Surrogate-model predictions

CaF2 (calcium difluoride) (Fm-3m), pair made of substitutional Zr on the Ca site and substitutional Y on the Ca site (ZrCa–YCa) by ML-HSE06 (remark: shallow levels aren't counted) => acceptor ionization energy (−/0) 8.79 eV
rhombohedral lanthanum aluminum oxide (R-3c), pair made of substitutional Ge on the La site and substitutional C on the O site (GeLa–CO) by ML-predicted HSE06 (remark: shallow levels aren't counted) => (+/3+) level relative to the valence band maximum 2.87 eV